Machine-learning estimates, not calculations

hexagonal Tc(10-10) on top of cubic GaP(100); ML-predicted r²SCAN+rVV10 (remark: this method failed a lab check: work of separation); interfacial work of separation: 3.33 J/m^2
TiAl3-type NbGa3(001) on top of cubic Ir(111); ML-predicted r²SCAN+rVV10; interfacial work of separation: 4.75 J/m^2
orthorhombic Sr2Sn(100) on top of trigonal CaSb2O6(10-12); ML-predicted r²SCAN+rVV10; interfacial work of separation: 2.57 J/m^2
Pnma HfSi(001) on Pmc21 InGaN2(010) [wurtzite (10-10)]; ML-predicted r²SCAN+rVV10 (remark: this method failed a lab check: work of separation); interfacial work of separation: 2.22 J/m^2
orthorhombic ScSi(001) on top of cubic Ba3SnO(111); ML-predicted r²SCAN+rVV10; interfacial work of separation: 1.46 J/m^2
rhombohedral Ni3Se2(10-11) on top of cubic GeTe(100); ML-predicted r²SCAN+rVV10 (remark: this method failed a lab check: work of separation); interfacial work of separation: 0.98 J/m^2
Fm-3m GeTe(100) on Fm-3m BaO(100); ML-predicted r²SCAN+rVV10; interfacial work of separation: 0.59 J/m^2
Im-3m W(110) on Fm-3m HfN(100); ML-predicted r²SCAN+rVV10; interfacial work of separation: 3.67 J/m^2
tetragonal InGaAs2(100) [zincblende (110)] on top of orthorhombic ScAlO3(100); ML-predicted r²SCAN+rVV10; interfacial work of separation: 0.57 J/m^2
Ni(111) on a C-ended W2C(110) substrate; ML-predicted r²SCAN+rVV10 (remark: this method has passed no lab check, and failed one on pairs that react); interfacial work of separation: 3.53 J/m^2
hexagonal PtSn(10-11) on top of rhombohedral La2GeI2(0001); ML-predicted r²SCAN+rVV10 (remark: this method failed a lab check: work of separation); interfacial work of separation: 0.51 J/m^2
B32 LiGa(111) on top of cubic CuCl(110); ML-predicted r²SCAN+rVV10 (remark: this method failed a lab check: work of separation); interfacial work of separation: 0.92 J/m^2
Pmn21 WTe2(001) on C2/c Y2SiO5(10-1); ML-predicted r²SCAN+rVV10 (remark: this method failed a lab check: work of separation); interfacial work of separation: 0.3 J/m^2
cubic NiMnSb(100) on top of orthorhombic BiInO3(110); ML-predicted r²SCAN+rVV10 (remark: this method failed a lab check: work of separation); interfacial work of separation: 1.86 J/m^2
rhombohedral KDyS2(10-14) on top of tetragonal LaCuOSe(100); ML-predicted r²SCAN+rVV10; interfacial work of separation: 1.02 J/m^2
rutile-type IrO2(110) on top of tetragonal Cu2CdSiTe4(001); ML-predicted r²SCAN+rVV10 (remark: this method failed a lab check: work of separation); interfacial work of separation: 0.99 J/m^2
cubic HfB12(110) on top of cubic CsBr(110); ML-predicted r²SCAN+rVV10 (remark: this method failed a lab check: work of separation); interfacial work of separation: 0.82 J/m^2
face-centered cubic Pd(100) on top of orthorhombic Ni2Si(101); ML-predicted r²SCAN+rVV10; interfacial work of separation: 4.12 J/m^2
Be(0001) on a WSi-ended W5Si3(110) substrate; ML-predicted r²SCAN+rVV10 (remark: this method has passed no lab check, and failed one on pairs that react); interfacial work of separation: 4.18 J/m^2
Pnma MoGe2(100) on P-6m2 WN(0001); ML-predicted r²SCAN+rVV10; interfacial work of separation: 4.38 J/m^2
Fd-3m ZnFe2O4(100) on C2/m Ga2O3(100); ML-predicted r²SCAN+rVV10; interfacial work of separation: 1.35 J/m^2
tetragonal ZrH2(101) on top of hexagonal NdGa2(10-11); ML-predicted r²SCAN+rVV10; interfacial work of separation: 1.9 J/m^2
trigonal Zr5Te6(11-20) on top of rhombohedral LiPb(10-11); ML-predicted r²SCAN+rVV10; interfacial work of separation: 1.18 J/m^2
cubic LaCd(111) on top of orthorhombic K2PtS2(001); ML-predicted r²SCAN+rVV10 (remark: this method failed a lab check: work of separation); interfacial work of separation: 0.89 J/m^2
Pnma GdAlO3(100) on R-3c Ga2O3(01-12); ML-predicted r²SCAN+rVV10; interfacial work of separation: 1.75 J/m^2
orthorhombic YSi(010) on top of α-W(111); ML-predicted r²SCAN+rVV10; interfacial work of separation: 3.52 J/m^2
orthorhombic Ni3B(010) on top of tetragonal BaTe3(100); ML-predicted r²SCAN+rVV10 (remark: this method failed a lab check: work of separation); interfacial work of separation: 2.72 J/m^2
Im-3m W(111) on Fm-3m InTe(111); ML-predicted r²SCAN+rVV10; interfacial work of separation: 2.75 J/m^2
B2 NdHg(100) on top of tetragonal Cu2HgSiTe4(001); ML-predicted r²SCAN+rVV10 (remark: this method failed a lab check: work of separation); interfacial work of separation: 2.37 J/m^2
tetragonal CuAu(110) on top of tetragonal SrS2(112); ML-predicted r²SCAN+rVV10 (remark: this method failed a lab check: work of separation); interfacial work of separation: 1.16 J/m^2
cubic TaN(100) on top of monoclinic HfSe3(10-1); ML-predicted r²SCAN+rVV10 (remark: this method failed a lab check: work of separation); interfacial work of separation: 1.53 J/m^2
TiAl3-type NbGa3(001) on top of orthorhombic PdGe(011); ML-predicted r²SCAN+rVV10; interfacial work of separation: 2.1 J/m^2